- bilayer Nb2NiS6: ML-r2SCAN+rVV10 (remark: this method failed a lab check) work of separation 0.34 J/m²
- bilayer Ba2Ga2Se5: ML-r2SCAN+rVV10 (remark: this method failed a lab check) work of separation 0.28 J/m²
- bilayer Mg(OH)2(H2O): ML-r2SCAN+rVV10 (remark: this method failed a lab check) work of separation 0.61 J/m²
- bilayer TiSbTe4: ML-r2SCAN+rVV10 (remark: this method failed a lab check) work of separation 0.35 J/m²
- bilayer Li2WSe4: ML-r2SCAN+rVV10 (remark: this method failed a lab check) work of separation 0.20 J/m²
- bilayer NdS3: ML-r2SCAN+rVV10 (remark: this method failed a lab check) work of separation 0.33 J/m²
- bilayer Sr2FeO3Br: ML-r2SCAN+rVV10 (remark: this method failed a lab check) work of separation 0.32 J/m²
- bilayer CdBi(OAs): ML-r2SCAN+rVV10 (remark: this method failed a lab check) work of separation 0.39 J/m²
- bilayer CuSeCl: ML-r2SCAN+rVV10 (remark: this method failed a lab check) work of separation 0.31 J/m²
- bilayer GaGeTe: ML-r2SCAN+rVV10 (remark: this method failed a lab check) work of separation 0.25 J/m²
- bilayer RuNi3: ML-r2SCAN+rVV10 (remark: this method failed a lab check) work of separation 0.40 J/m²
- bilayer HfTlI: ML-r2SCAN+rVV10 (remark: this method failed a lab check) work of separation 0.31 J/m²
- bilayer NbSe2I2: ML-r2SCAN+rVV10 (remark: this method failed a lab check) work of separation 0.23 J/m²
- In2Te5 bilayer (space group No. 15): ML-r2SCAN+rVV10 (remark: this method failed a lab check) work of separation 0.28 J/m²
- bilayer CuC3NH4I: ML-r2SCAN+rVV10 (remark: this method failed a lab check) work of separation 0.22 J/m²
- bilayer Bi2Se3: ML-r2SCAN+rVV10 (remark: this method failed a lab check) work of separation 0.29 J/m²
- bilayer CoS2: ML-r2SCAN+rVV10 (remark: this method failed a lab check) work of separation 0.71 J/m²
- bilayer Ti2S5: ML-r2SCAN+rVV10 (remark: this method failed a lab check) work of separation 0.34 J/m²
- Bi2Se3 bilayer (space group No. 2): ML-r2SCAN+rVV10 (remark: this method failed a lab check) work of separation 0.29 J/m²
- bilayer Nb4Co2PtSe12: ML-r2SCAN+rVV10 (remark: this method failed a lab check) work of separation 0.35 J/m²
- bilayer FeO(OH): ML-r2SCAN+rVV10 (remark: this method failed a lab check) work of separation 0.91 J/m²
- bilayer Pt2TlSe3: ML-r2SCAN+rVV10 (remark: this method failed a lab check) work of separation 0.48 J/m²
- bilayer CrPS4: ML-r2SCAN+rVV10 (remark: this method failed a lab check) work of separation 0.25 J/m²
- bilayer AgBiP2Se6: ML-r2SCAN+rVV10 (remark: this method failed a lab check) work of separation 0.26 J/m²